Machine-learning estimates, not calculations

* I4/mmm TiAl3(001) on P-31m Ta2N(0001): ML-estimated r²SCAN+rVV10 work of separation (WoS) 4.8 J/m²
* fcc Pb(100)/trigonal Ta2C(0001): ML-estimated r²SCAN+rVV10 work of separation (WoS) 2.5 J/m²
* La(111) deposited on SrF2(110) (fluorite type): ML-estimated r²SCAN+rVV10 (remark: this method failed a lab check: a work of adhesion's change between two substrates) interfacial cleavage energy 0.9 J/m²
* Pmmn RuB2(001) on I4/mmm VNi3(101): ML-estimated r²SCAN+rVV10 work of separation (WoS) 5 J/m²
* Pnma TiB(101) on Pmmn Cu3Al(100): ML-estimated r²SCAN+rVV10 work of separation (WoS) 3.5 J/m²
* Ba(110) deposited on B-terminated Ta2B(001) (CuAl2 type): ML-estimated r²SCAN+rVV10 (remark: this method has passed no lab check, and failed one on pairs that react) interfacial cleavage energy 2.2 J/m²
* hexagonal Hf(10-11)/α-Ti3SiC2(10-12): ML-estimated r²SCAN+rVV10 work of separation (WoS) 4 J/m²
* rhombohedral Ni3S2(10-11)/tetragonal Ta2B(001): ML-estimated r²SCAN+rVV10 work of separation (WoS) 3.9 J/m²